{"formula": "LiSr(SO4)F", "sg": "P-1", "xc": "ML-r2SCAN+U", "vibrational Helmholtz free energy at 50 K [meV per atom]": 81.5}
{"formula": "MgTiCuY", "sg": "#99", "xc": "ML-r2SCAN", "spin polarization ratio at the Fermi level [%]": 4}
{"formula": "ZrAgCu", "sg": "#129", "xc": "ML-r2SCAN", "T_lum (film thickness 10 nm) [%]": 19.0}
{"formula": "Y4O4Se3", "sg": "Amm2", "xc": "ML-r2SCAN", "longitudinal piezoelectric e constant maximised over direction [C/m²]": 1.12}